A fitted model's guesses for possibly hypothetical materials (not simulated directly):

| compound | symmetry | case | functional | result |
|---|---|---|---|---|
| (20-1) Mg₂Mn₃S₈ surface | #12 | - | ML-r2SCAN | ionization potential 6.1 eV |
| Ca₈Er₂Ga | #12 | - | ML-r2SCAN | bulk modulus 23 GPa |
| ZrHfB4 | P6/mmm | (10-10) surface | ML-r2SCAN | surface energy 3.5 J/m² |
| Se₃VO₇ | #63 | - | ML-r2SCAN | estimated band gap 1.0 eV |
| Al (aluminium) | #225 | V as a dilute alloying solute | ML-r2SCAN | heat of solution from its element -0.7 eV |
| BaGePtO₅ | #15 | - | ML-r2SCAN | hole mass 1.6 m_e |
| Y₂RhPtGa₄ | #38 | - | ML-r2SCAN | plasma frequency 4.3 eV |
| Mg₂AgIr | #25 | - | ML-r2SCAN | energy of formation -0.2 eV per atom |